crystal	theory	remark	work per unit area to separate the interface into two free surfaces [J m⁻²]
Pm-3m SrTiO3(110) on Pnma YScO3(100)	ML-r²SCAN+rVV10	this method failed a lab check	2.9
Fm-3m NaCl(100) on P4/nmm BaHBr(001)	ML-r²SCAN+rVV10	this method failed a lab check	0.3
tetragonal CuGaSe2(110) covered by tetragonal BaAu2O4(112)	ML-r²SCAN+rVV10	this method failed a lab check	1.7
Fm-3m Pd(111) on Fm-3m TaN(100), fit 2	ML-r²SCAN+rVV10	this method failed a lab check	3.5
orthorhombic TiSi(001) covered by cubic SrF2(111)	ML-r²SCAN+rVV10	this method failed a lab check	0.8
hexagonal TaSi2(0001) covered by body-centered cubic Li(100), lattice match 2	ML-r²SCAN+rVV10	this method failed a lab check	2.0
hexagonal ZrB2(0001) covered by hexagonal Hf5Si3(0001)	ML-r²SCAN+rVV10	this method failed a lab check	5.6
trigonal ZrS2(0001) covered by orthorhombic Ag3AsS4(010)	ML-r²SCAN+rVV10	this method failed a lab check	0.3
cuprite Cu2O(110) covered by marcasite-type NiSb2(010)	ML-r²SCAN+rVV10	this method failed a lab check	1.2
I4mm Pb2ZrTiO6(110) [perovskite (100)] on Cmcm Ta3N5(001)	ML-r²SCAN+rVV10	this method failed a lab check	2.5
cubic PbS(100) covered by orthorhombic ScAlN2(010) [wurtzite (10-10)]	ML-r²SCAN+rVV10	this method failed a lab check	1.3
C2/m Pt3Si(11-1) on Pnma TiSi(001)	ML-r²SCAN+rVV10	this method failed a lab check	3.7
rhombohedral BaTiO3(11-20) covered by rhombohedral PdCoO2(01-12)	ML-r²SCAN+rVV10	this method failed a lab check	1.0
CrB-type TaB(001) covered by bct In(101), lattice match 4	ML-r²SCAN+rVV10	this method failed a lab check	2.6
orthorhombic Si2N2O(100) covered by hexagonal ZrNi3(10-10), lattice match 2	ML-r²SCAN+rVV10	this method failed a lab check	3.2
Pnma BaSi2O5(100) on I4/mmm In(110)	ML-r²SCAN+rVV10	this method failed a lab check	0.5
Fm-3m Na2Te(111) on Fm-3m TaN(100)	ML-r²SCAN+rVV10	this method failed a lab check	0.5
C2/m Hf2Te(100) on Pnma Sr3SiO(100)	ML-r²SCAN+rVV10	this method failed a lab check	0.9
cubic InAs(110) covered by orthorhombic Hf3AlN(001)	ML-r²SCAN+rVV10	this method failed a lab check	2.0
face-centered cubic Pt(111) covered by tetragonal Ga2AsP(100) [zincblende (110)]	ML-r²SCAN+rVV10	this method failed a lab check	2.8
R3m MoS2(0001) on P-3m1 La2O3(0001)	ML-r²SCAN+rVV10	this method failed a lab check	0.4
rhombohedral ZrCl2(0001) covered by trigonal CaCd2As2(0001)	ML-r²SCAN+rVV10	this method failed a lab check	0.3
rhombohedral RbTbSe2(11-20) covered by monoclinic Al2O3(100), lattice match 2	ML-r²SCAN+rVV10	this method failed a lab check	0.4
R-3 BiI3(0001) on Fd-3m Si(111), fit 2	ML-r²SCAN+rVV10	this method failed a lab check	0.8